About these data: all values are estimated by a machine-learned model of the named method and are neither calculated nor measured. Some random noise has been added.

This section concerns Ru on a host lattice site with Ca on a host lattice site as its nearest neighbour in silicon, whose neutral-state binding energy in ML-estimated HSE06 is 1.6 eV.
The entry for a complex of one vacancy and two Bi and one C on adjoining lattice sites in germanium records the ML-estimated HSE06 total neutral-cluster binding energy as 3.1 eV.
Checked the ML-estimated HSE06 neutral-interstitial binding energy for a vacancy with four As on neighbouring lattice sites in silicon after capturing a single Mn interstitial and got 1.55 eV.
Density functional theory with ML-estimated HSE06 puts the total complex binding energy (summed formation energies of the neutral constituents minus that of the neutral cluster) for a cluster of one Sn and three Be substituted next to a vacancy in Ge (Fd-3m) at 2.51 eV.
The binding energy (cost of moving the two defects far apart, all species neutral) that ML-estimated HSE06 assigns to the vanadium-on-Si substitution in the first coordination shell of an extra Pd atom between lattice sites in SiGe is 1.49 eV.
For the interstitial trapping energy (energy before capture minus energy after, neutral charge states throughout) for one Au atom in an interstitial position held at a vacancy decorated with one Bi on adjacent substitutional sites in Ge, the ML-estimated HSE06 value is 3.83 eV.
As for substitutional Co on the Si site and H occupying one Si site on neighbouring sites in silicon, the pair stabilization energy (energy saved by combining two neutral defects into a neutral complex) with ML-estimated HSE06 comes out at about 2.0 eV.
Our ML-estimated HSE06 estimate of the defect-defect binding energy for a substitutional Ta atom with Nb at a site normally held by Si as its nearest neighbour in Si (remark: all defects neutral) is 2.4 eV.
Note that the ML-estimated HSE06 interstitial trapping energy for an interstitial H atom added to a vacancy with three Ge on neighbouring lattice sites in Si (remark: all defects neutral) is about 2.1 eV.
The ML-estimated HSE06 prediction for the defect binding energy (pair and separate parts all uncharged, positive means bound) of the B-on-Si substitution immediately neighbouring Al at an interstitial site in SiGe, ordered as zinc blende (the real alloy is random) is about 1.82 eV.
The ML-estimated HSE06 functional places the complex binding energy (sum of the two neutral formation energies minus that of the neutral pair) for Pt substituting for Ge as a nearest neighbour of Sn substituting for Si in SiGe, ordered as zinc blende (the real alloy is random) at about 0.0 eV.
ML-estimated HSE06 puts the complex binding energy (sum of the two neutral formation energies minus that of the neutral pair) for a single Re atom replacing Si next to S at a site normally held by Ge in SiGe at about 2.1 eV.
In this work, the neutral complex binding energy for the 1NN complex of the Ni interstitial with Mn on the Si sublattice in SiGe at the ML-estimated HSE06 level is about 1.5 eV.
[ML-estimated HSE06] The defect-pair binding energy (all species neutral, positive for attraction) for H at an interstitial site next to Cu on a host lattice site in germanium is 1.31 eV.
In ML-estimated HSE06, the neutral binding energy (referenced to the two isolated neutral defects, positive if pairing is favoured) associated with the first-neighbour pair formed by W at a site normally held by Ge and the Zr_Si substitutional defect in SiGe (F-43m) is about 2.0 eV.
With ML-estimated HSE06, the interstitial binding energy (relative to the existing neutral cluster and a distant neutral interstitial, positive if bound) for the Cr interstitial attached to the dopant-decorated vacancy Bi2V in germanium is about 1.78 eV.
When the complex formed when a single Zr interstitial joins the dopant-decorated vacancy In2V in Si (Fd-3m) is treated with ML-estimated HSE06, the interstitial trapping energy (energy before capture minus energy after, neutral charge states throughout) is 2.14 eV.
Within the ML-estimated HSE06 approximation, the pair binding strength (energy by which the neutral pair lies below its separate neutral constituents) for a pair of adjacent defects in SiGe comprising the vanadium interstitial and Cr substituting for Si takes the value 2.6 eV.
